Q: What does ML-r²SCAN+rVV10 give for MgSn2O3 (space group Pnma)?
A: The estimated smallest direct gap including spin–orbit coupling (SOC) is 1.49 eV.

Task: estimate the ML-GW (G0W0 from r²SCAN) result for Ba3 Lu10 Ni2 O45 Pa10 (space group P-1).
Answer: estimated smallest direct gap including spin–orbit coupling (SOC) 4.33 eV

Task: estimate the ML-r²SCAN+rVV10 result for Cl1 I2 Mg3 P1 (space group Pm).
Answer: estimated smallest direct gap including spin–orbit coupling (SOC) 2.90 eV

Task: estimate the ML-HSE06 result for Au1 F6 Hf1 Na1 Rh1 (space group P2_1/c).
Answer: estimated smallest direct gap including spin–orbit coupling (SOC) 1.68 eV

Task: estimate the ML-HSE06 result for α-cadmium orthotellurate.
Answer: estimated smallest direct gap including spin–orbit coupling (SOC) 2.44 eV

Task: estimate the ML-HSE06 result for Ba1 Li1 Nb1 S4 (space group P2_1/m).
Answer: estimated smallest direct gap including spin–orbit coupling (SOC) 2.91 eV

Task: estimate the ML-r²SCAN+rVV10 result for CsICl4 (space group C2/c).
Answer: estimated smallest direct gap including spin–orbit coupling (SOC) 2.63 eV

Q: What does ML-HSE06 give for S1 Se1 Sn1 Zn1 (space group Pmm2)?
A: The estimated smallest direct gap including spin–orbit coupling (SOC) is 1.15 eV.

Q: What does ML-HSE06 give for NaIrO3 (space group R-3)?
A: The estimated smallest direct gap including spin–orbit coupling (SOC) is 1.44 eV.

Q: What does ML-HSE06 give for At4 In1 Tl3 (space group I4/mmm)?
A: The estimated smallest direct gap including spin–orbit coupling (SOC) is 0.78 eV.

Task: estimate the ML-r²SCAN+rVV10 result for Cl6 Hg1 K3 (space group R-3).
Answer: estimated smallest direct gap including spin–orbit coupling (SOC) 0.57 eV

Task: estimate the ML-HSE06 result for Cl6 Cs1 Tl5 (space group C2/m).
Answer: estimated smallest direct gap including spin–orbit coupling (SOC) 3.46 eV

Q: What does ML-HSE06 give for RbNaSeF6 (space group P312)?
A: The estimated smallest direct gap including spin–orbit coupling (SOC) is 5.64 eV.

Q: What does ML-HSE06 give for BeAl2Te4 (space group C2)?
A: The estimated smallest direct gap including spin–orbit coupling (SOC) is 2.16 eV.

Task: estimate the ML-HSE06 result for LaAgTeSe (space group P21).
Answer: estimated smallest direct gap including spin–orbit coupling (SOC) 1.36 eV

Q: What does ML-HSE06 give for Ag2Ta2(As2O7)3 (space group P63/m)?
A: The estimated smallest direct gap including spin–orbit coupling (SOC) is 3.63 eV.